Rough figures, taken from calculations and perturbed at random

approximate HSE06 gives O on N's site next to a vacancy of B in bulk hexagonal BN (remark: v_B can rearrange into a lower defect) a binding energy with pair and constituents neutral of 5.94 eV.
approximate HSE06 predicts that a complex of O at an interstitial site and the O interstitial at nearest-neighbour separation in monoclinic HfO2 has a binding energy (positive if they attract) (O_i(-2) + O_i(0) → O_i–O_i(-2)) of 0.47 eV.